To the reader: each result here is what a machine-learned model estimates the named functional would give, not a calculation or measurement. Some random noise has been added.

Evaluating the segregation energy per atom (most stable interface position minus a position inside the semiconductor) for an interstitial zinc atom at the buried interface of K-covered Si(001) (remark: an idealized interface) with surrogate r2SCAN gives about -1.6 eV.
The segregation energy (energy change on moving the dopant from inside the semiconductor to its most stable interface site) for a single chlorine interstitial at the interface between Eu (bcc) and SiGe(001) (remark: an idealized interface), according to surrogate r2SCAN, is -6.9 eV.
If surrogate r2SCAN is used for Cu(111) on Hf-terminated HfB2(0001) with an amount of titanium equivalent to 0.62 ML trapped beneath the film (remark: not checked against measurements), the resulting relaxed adhesion energy (work per area to split the interface, minimized over which surface keeps the impurity) is about 3.6 J m-2.
With surrogate r2SCAN, the best-site segregation energy (interface minus semiconductor interior) for the Be_Si substitutional defect sitting between the a-SiO2 film and the SiGe3(001) surface (remark: an idealized interface; a learned potential made the glass) is -1.2 eV.
For reference, the surrogate HSE06 binding energy (positive if they attract) (between neutral defects) for the Cl_i-Ru_Zn associate in zinc telluride (F-43m) is 2.2 eV.
Evaluating the binding energy for monolayer MoTe2 containing one zinc atom adsorbed on the sheet and an extra nickel atom on the monolayer as nearest neighbours (remark: all defects neutral) with surrogate HSE06 gives about 1.59 eV.
Based on surrogate HSE06, the pairing energy for neutral pair from neutral constituents (> 0 is attractive) for the Al-Pd pair (Al(Si)–Pd(i)) in diamond cubic silicon is estimated at about 1.34 eV.
Q: What is the surrogate HSE06 binding energy of the complex for neutral pair from neutral constituents (energy cost of separating the pair) for a cobalt-on-silicon substitution next to an interstitial aluminum atom in zincblende Si0.5Ge0.5 (long-range-ordered alloy)? A: about 2.9 eV.
For the minimum segregation energy (interface minus semiconductor interior, at the most favourable site) for an interstitial ruthenium atom at the plane of contact between NbB and Si(111) (remark: an idealized interface), the surrogate r2SCAN value is -2.5 eV.
For the Al(111)/VB(101) interface after the addition of fluorine at a dose of 4.4e14 cm^-2 (remark: not checked against measurements), the impurity-modified work of separation expected from surrogate r2SCAN is 2.4 J m-2.
System: an extra nitrogen atom between lattice sites where CuAl2 (relaxed from COD 9012196) meets Ge(110) (remark: an idealized interface); functional: surrogate r2SCAN; segregation energy (negative when the best interface site is more stable than a site inside the semiconductor): -4.3 eV.
This section concerns Au(111) on zinc blende-type SiC(110) with titanium at an areal density of 7.5 nm^-2 where the two meet (remark: not checked against measurements), whose relaxed work of adhesion in surrogate r2SCAN is 2.98 J m-2.
As for tin substituting for Si sitting between the ZrGe film and the Si(111) surface (remark: an idealized interface), the solute segregation energy (energy with the dopant at its preferred interface site less that with it in the semiconductor) with surrogate r2SCAN comes out at about -0.4 eV.
What does surrogate r2SCAN give for the work of separation (relaxed separated slabs minus the joined interface, per unit area, with the impurity on its preferred side) of Na2O(111) covered first with 0.33 ML of chromium and then with Ir(111) (remark: not checked against measurements)? 2.6 J m-2.
Within the surrogate HSE06 approximation, the association energy (neutral defects, positive = bound) for interstitial Mn next to interstitial Zr in BN (F-43m) takes the value about 1.80 eV.
